To the reader: each result here is what a machine-learned model estimates the named functional would give, not a calculation or measurement. Some random noise has been added.

For a film of Mo(110) on Sr-terminated orthorhombic perovskite-structured SrHfO3(010) with S at a dose of 1.2e15 cm^-2 at the interface (remark: not checked against measurements), we find the ML-estimated DFT-r2SCAN relaxed adhesion energy (work per area to split the interface, minimized over which surface keeps the impurity) to be about 0.3 J/m^2.
Evaluating the relaxed separation work for the Sn(100)/TaN(10-11) (ε-TaN type) junction incorporating Cr at 13.5 atoms per nm² (remark: not checked against measurements) with ML-estimated DFT-r2SCAN gives 2.9 J/m^2.
Within ML-estimated DFT-r2SCAN, the relaxed work of separation (impurity left on the energetically preferred surface) for the CoAl(110)/Ta-terminated TaN(10-11) (tungsten carbide type) boundary decorated with a sheet density of 1.2e15 Cl atoms per cm² (remark: not checked against measurements) comes to about 1.29 J/m^2.
ML-estimated DFT-r2SCAN predicts the separation energy per unit area (after relaxation, impurity kept on the side that minimizes the energy) for an overlayer of Nb(110) on anti-CdI2-structured Ta2C(01-11) with B impurities at 1.0e15 cm⁻² at the buried interface (remark: not checked against measurements) to be 4.72 J/m^2.
Density functional theory with ML-estimated r2SCAN+rVV10 puts the relaxed interfacial work of separation for the Cu(001)/rock salt-structured ZrN(001) stack with S impurities at 8.4e14 cm⁻² between the layers (remark: this method has passed no lab check, and failed one on pairs that react) at 2.7 J/m^2.
For the relaxed work of separation (cost per unit area of detaching the film, with the impurity on the more favourable face) of Ag(001) bonded to rutile-structured MgF2(110) with 1.2e15 atoms/cm² of H in between (remark: this method failed a lab check: a work of adhesion's change between two substrates), ML-estimated r2SCAN+rVV10 yields 0.3 J/m^2.
Entry for Ni(111)/zircon-structured HfSiO4(100) with 2.6 atoms of Mn per square nanometre between film and substrate (remark: this method failed a lab check: a work of adhesion's change between two substrates): ML-estimated r2SCAN+rVV10 relaxed work of separation (impurity left on the energetically preferred surface) = about 1.19 J/m^2.
Density functional theory with ML-estimated r2SCAN+rVV10 puts the relaxed interfacial work of separation for TiN(001) on Mo-terminated A15-structured Mo3Si(110) with 8.9 F atoms per square nanometre between them (remark: this method has passed no lab check, and failed one on pairs that react) at about 1.4 J/m^2.
Result for the Pd(001)-on-rutile-structured SnO2(110) interface carrying 5.8e14 atoms/cm² of Cl (remark: this method failed a lab check: a work of adhesion's change between two substrates), ML-estimated r2SCAN+rVV10 level, relaxed separation energy per unit area: 0.55 J/m^2.
Within ML-estimated DFT-r2SCAN, the relaxed interfacial work of separation for the Cu(111)/FeSi-structured RhSi(001) boundary decorated with Zr at a dose of 1.3e15 cm^-2 (remark: not checked against measurements) comes to 3.4 J/m^2.
The relaxed work of adhesion for an overlayer of Au(111) on O-terminated delafossite-structured PtCoO2(0001) with 8.3e14 B atoms per square centimetre at the buried interface (remark: not checked against measurements), according to ML-estimated DFT-r2SCAN, is about 1.1 J/m^2.
The ML-estimated r2SCAN+rVV10 functional places the film-substrate work of separation (including relaxation, with the impurity remaining on the surface where it is more stable) for Fe2P-structured Pd2Si(10-11) covered first with an amount of Cl equivalent to 3/4 ML and then with Ir(001) (remark: this method has passed no lab check, and failed one on pairs that react) at 1.20 J/m^2.
With the ML-estimated r2SCAN+rVV10 functional, the work of separation (relaxed separated slabs minus the joined interface, per unit area, with the impurity on its preferred side) for Pt(111) on Pt-terminated delafossite-structured PtCoO2(0001) with N at an areal density of 6.3 nm^-2 where the two meet (remark: this method has passed no lab check, and failed one on pairs that react) works out to 3.25 J/m^2.
The ML-estimated r2SCAN+rVV10 number for the relaxed separation energy per unit area of Pt(001) on rutile-structured RuO2(101) with F impurities at 8.2e14 cm⁻² where the two meet (remark: this method has passed no lab check, and failed one on pairs that react) is 1.67 J/m^2.
[ML-estimated DFT-r2SCAN] The film-substrate work of separation (including relaxation, with the impurity remaining on the surface where it is more stable) for an overlayer of In(101) on La-terminated X1 oxyorthosilicate-structured La2SiO5(010) with 13.7 B atoms per square nanometre at the buried interface (remark: not checked against measurements) is about 0.6 J/m^2.
